Properties predicted by machine learning for real and hypothetical materials (not calculations)

At the ML model of the study of a defect (r²SCAN, against HSE06's band edges) level, interstitial Cl in ZnGeO3 (R-3) (remark: further charges may be stable) shows a defect formation energy (DFE) with E<sub>F</sub> at the center of the band gap, under defect-favoring growth conditions of 6.32 eV.
At the ML-r²SCAN with HSE06 band edges level, interstitial O in Ba4Zr3O10 (Fmm2) (in the growth that favours it most) (remark: further charges may be stable) shows a defect formation enthalpy with the Fermi energy at midgap of 1.02 eV.
According to ML-r²SCAN with HSE06 band edges, an Ag-on-Hg antisite defect (Ag<sub>Hg</sub>) in HgAg<sub>2</sub>SiS<sub>4</sub> (Pc) (defect formation energy minimized over growth conditions) (remark: further charges may be stable) has a defect formation enthalpy with the Fermi energy at midgap of 0.03 eV.
According to ML-r²SCAN with HSE06 band edges, Ge on the Sn site (Ge<sub>Sn</sub>) in SnGa<sub>4</sub>O<sub>7</sub> (Pmn2<sub>1</sub>) (defect formation energy minimized over growth conditions) (remark: further charges may be stable) has a defect formation enthalpy with the Fermi energy at midgap of 0.68 eV.
According to ML-r²SCAN with HSE06 band edges, Sn on Ga's site in Ga4SnS7 (Pmn21) (in the growth that favours it most) (remark: further charges may be stable) has a defect formation enthalpy with the Fermi energy at midgap of 0.95 eV.
At the ML-r²SCAN with HSE06 band edges level, Al on the Zr site (Al<sub>Zr</sub>) in zirconium germanate (ZrGeO<sub>4</sub>) (I4<sub>1</sub>/amd) (defect formation energy minimized over growth conditions) (remark: further charges may be stable) shows a defect formation enthalpy with the Fermi energy at midgap of 1.93 eV.
According to ML-r²SCAN with HSE06 band edges, Ga on the Ti site (Ga<sub>Ti</sub>) in Ti<sub>4</sub>Ba<sub>2</sub>O<sub>9</sub>F<sub>2</sub> (C2/m) (defect formation energy minimized over growth conditions) (remark: further charges may be stable) has a defect formation enthalpy with the Fermi energy at midgap of 0.79 eV.
According to ML-r²SCAN with HSE06 band edges, a Rb-on-Li antisite in Rb2Li4O3 (rubidium lithium oxide) (I4/mmm, No. 139) (in the growth that favours it most) (remark: further charges may be stable) has a defect formation enthalpy with the Fermi energy at midgap of 1.69 eV.
According to ML-r²SCAN+rVV10 with HSE06 band edges, Te on the As site (Te<sub>As</sub>) in AgBaAs (P6<sub>3</sub>/mmc) (defect formation energy minimized over growth conditions) (remark: further charges may be stable) has a defect formation enthalpy with the Fermi energy at midgap of 1.21 eV.
According to ML-r²SCAN with HSE06 band edges, a Ga-on-Al antisite defect (Ga<sub>Al</sub>) in AlGaO<sub>3</sub> (Pna2<sub>1</sub>) (defect formation energy minimized over growth conditions) (remark: further charges may be stable) has a defect formation enthalpy with the Fermi energy at midgap of 0.06 eV.
According to ML-r²SCAN with HSE06 band edges, interstitial O (O<sub>i</sub>) in C<sub>4</sub>H<sub>4</sub>N<sub>6</sub>O<sub>2</sub> (P2<sub>1</sub>/c) (defect formation energy minimized over growth conditions) (remark: further charges may be stable) has a defect formation enthalpy with the Fermi energy at midgap of 2.04 eV.
According to an ML model of the study of a defect (r²SCAN, against HSE06's band edges), Nb on Ga's site in GaAlSb2 (R3m) (remark: further charges may be stable) has a defect formation energy (DFE) with E<sub>F</sub> at the center of the band gap, under defect-favoring growth conditions of 2.47 eV.
According to ML-r²SCAN with HSE06 band edges, Si on the Al site (Si<sub>Al</sub>) in Al<sub>7</sub>BN<sub>8</sub> (Cm) (defect formation energy minimized over growth conditions) (remark: further charges may be stable) has a defect formation enthalpy with the Fermi energy at midgap of -0.69 eV.
At the ML-r²SCAN+rVV10 with HSE06 band edges level, a H interstitial defect (H<sub>i</sub>) in ordered ZnTe<sub>0.5</sub>Se<sub>0.5</sub> (P-4m2) (defect formation energy minimized over growth conditions) (remark: further charges may be stable) shows a defect formation enthalpy with the Fermi energy at midgap of 2.10 eV.
At the ML-r²SCAN with HSE06 band edges level, a Zn-on-Ge antisite defect (Zn<sub>Ge</sub>) in BeZnGe<sub>2</sub>N<sub>4</sub> (Pc) (defect formation energy minimized over growth conditions) (remark: further charges may be stable) shows a defect formation enthalpy with the Fermi energy at midgap of 2.45 eV.
According to ML-r²SCAN with HSE06 band edges, Cr on the Mg site (Cr<sub>Mg</sub>) in MgMoO<sub>4</sub>·H<sub>2</sub>O (P-1) (defect formation energy minimized over growth conditions) (remark: further charges may be stable) has a defect formation enthalpy with the Fermi energy at midgap of 0.47 eV.